Rough figures, taken from calculations and perturbed at random.

The entry for sulfur replacing silicon at site 3 (surrounded by 1 Hf and 4 Si) in atomic plane 1 of sample 4 of an amorphous Hf₀.₅₀Si₀.₅₀ contact on silicon records the approximate HSE06 + spin-orbit coupling segregation energy from the bulk as about -1.7 eV.
Density functional theory with approximate DFT-HSE06 puts the binding energy (positive if they attract) (between neutral defects) for the (B_{Si}–Zr_{Si}) defect complex in alpha-quartz SiO₂ at 0.78 eV.
The approximate DFT-r2SCAN number for the segregation energy (from the interior of Si0.5Ge0.5) of substitutional P on Ge or Si sites at the Si₀.₅Ge₀.₅/Si(110) interface (1.19 × 10¹⁴ atoms per square centimeter) (remark: the alloy is an ordered stand-in) is about -0.14 eV.
We consider the As-on-Si defect in atomic layer 2 (site 1, next to 4 Si atoms) of the Si/amorphous Ti₀.₃₃Si₀.₆₇ junction, sample 1, for which the approximate r2SCAN (Ansatz, unrelaxed) segregation energy from the bulk is about -0.5 eV.
